{"formula": "Ba5P2O2", "sg": "Ima2", "xc": "ML-r2SCAN+rVV10", "effective hole mass along the crystallographic c axis [m₀]": 1.6}
{"formula": "orthorhombic FrP2O13I3", "sg": "Ima2", "xc": "ML-DFT-r2SCAN", "effective hole mass along the crystallographic c axis [m₀]": 3}
{"formula": "LiSr2ReH6", "sg": "P-3m1", "xc": "ML-DFT-r2SCAN", "effective hole mass along the crystallographic c axis [m₀]": 8}
{"formula": "triclinic CePtN3 (cerium platinum nitride)", "sg": "P1", "xc": "ML-DFT-r2SCAN", "effective hole mass along the crystallographic c axis [m₀]": 1.5}
{"formula": "trigonal BiTeF", "sg": "P3m1", "xc": "ML-r2SCAN+rVV10", "effective hole mass along the crystallographic c axis [m₀]": 0.6}
{"formula": "monoclinic YCaO2Cl", "sg": "C2/m", "xc": "ML-DFT-r2SCAN", "effective hole mass along the crystallographic c axis [m₀]": 6}
{"formula": "orthorhombic HgCuSeF", "sg": "Pbam", "xc": "ML-DFT-r2SCAN", "effective hole mass along the crystallographic c axis [m₀]": 2.2}
{"formula": "rhombohedral Zn3LaInS6 (zinc lanthanum indium sulfide)", "sg": "R-3c", "xc": "ML-r2SCAN+rVV10", "effective hole mass along the crystallographic c axis [m₀]": 1.7}
{"formula": "rhombohedral Zn2Y3Sb3O14", "sg": "R-3m", "xc": "ML-DFT-r2SCAN", "effective hole mass along the crystallographic c axis [m₀]": 3}
{"formula": "rhombohedral ordered Hg0.5Zn0.5S", "sg": "R3m", "xc": "ML-DFT-r2SCAN", "effective hole mass along the crystallographic c axis [m₀]": 1.9}
{"formula": "Na6Sr3Y2UB2O15", "sg": "P-1", "xc": "ML-DFT-r2SCAN", "effective hole mass along the crystallographic c axis [m₀]": 5}
{"formula": "AlGeTaO6", "sg": "Pbcn", "xc": "ML-DFT-r2SCAN", "effective hole mass along the crystallographic c axis [m₀]": 2.0}
{"formula": "trigonal NaLi2ScAs2 (sodium lithium scandium arsenide)", "sg": "P-3m1", "xc": "ML-DFT-r2SCAN", "effective hole mass along the crystallographic c axis [m₀]": 0.21}
{"formula": "orthorhombic Ga3Na3K2Cs4Sb2As4", "sg": "Ibam", "xc": "ML-r2SCAN+rVV10", "effective hole mass along the crystallographic c axis [m₀]": 1.7}
{"formula": "SnGeSe", "sg": "Pca21", "xc": "ML-DFT-r2SCAN", "effective hole mass along the crystallographic c axis [m₀]": 0.5}
{"formula": "orthorhombic Li3Cr7O19 (lithium chromium oxide)", "sg": "Fmmm", "xc": "ML-r2SCAN+U", "effective hole mass along the crystallographic c axis [m₀]": 16}
{"formula": "rhombohedral Rb9Ac2La4F27 (rubidium actinium lanthanum fluoride)", "sg": "R-3c", "xc": "ML-r2SCAN+rVV10", "effective hole mass along the crystallographic c axis [m₀]": 23}
{"formula": "InGeSe", "sg": "R-3m", "xc": "ML-r2SCAN+rVV10", "effective hole mass along the crystallographic c axis [m₀]": 0.15}
{"formula": "trigonal RbLiPbCl6 (rubidium lithium lead chloride)", "sg": "P312", "xc": "ML-r2SCAN+rVV10", "effective hole mass along the crystallographic c axis [m₀]": 19}
{"formula": "Tl3MnF7", "sg": "P4/mbm", "xc": "ML-r2SCAN+U", "effective hole mass along the crystallographic c axis [m₀]": 4}
{"formula": "orthorhombic KPbGaO4 (potassium lead gallium oxide)", "sg": "Imma", "xc": "ML-DFT-r2SCAN", "effective hole mass along the crystallographic c axis [m₀]": 6}
{"formula": "hexagonal RhSeF", "sg": "P63mc", "xc": "ML-r2SCAN+rVV10", "effective hole mass along the crystallographic c axis [m₀]": 0.8}
{"formula": "orthorhombic B12H12CdO6", "sg": "C2221", "xc": "ML-r2SCAN+rVV10", "effective hole mass along the crystallographic c axis [m₀]": 2.9}
{"formula": "monoclinic BiSnS2F", "sg": "C2", "xc": "ML-r2SCAN+rVV10", "effective hole mass along the crystallographic c axis [m₀]": 0.6}
{"formula": "rhombohedral Na3La3ZrO8 (sodium lanthanum zirconium oxide)", "sg": "R-3m", "xc": "ML-DFT-r2SCAN", "effective hole mass along the crystallographic c axis [m₀]": 6}
{"formula": "tetragonal Rb2NaEuF6 (rubidium sodium europium fluoride)", "sg": "I4/m", "xc": "ML-DFT-r2SCAN", "effective hole mass along the crystallographic c axis [m₀]": 25}
{"formula": "orthorhombic NaRhSnO4 (sodium rhodium tin oxide)", "sg": "Imma", "xc": "ML-DFT-r2SCAN", "effective hole mass along the crystallographic c axis [m₀]": 4}
{"formula": "Li8SiSn7Se9S4", "sg": "Pmn21", "xc": "ML-DFT-r2SCAN", "effective hole mass along the crystallographic c axis [m₀]": 0.8}
{"formula": "tetragonal MoK3O4Cl", "sg": "P4/nmm", "xc": "ML-DFT-r2SCAN", "effective hole mass along the crystallographic c axis [m₀]": 11}
{"formula": "rhombohedral PtSeO", "sg": "R-3m", "xc": "ML-r2SCAN+rVV10", "effective hole mass along the crystallographic c axis [m₀]": 1.3}
{"formula": "monoclinic C10H12N4O3", "sg": "P21", "xc": "ML-DFT-r2SCAN", "effective hole mass along the crystallographic c axis [m₀]": 7}
{"formula": "trigonal SrZnBiH (strontium zinc bismuth hydride)", "sg": "P3m1", "xc": "ML-DFT-r2SCAN", "effective hole mass along the crystallographic c axis [m₀]": 1.8}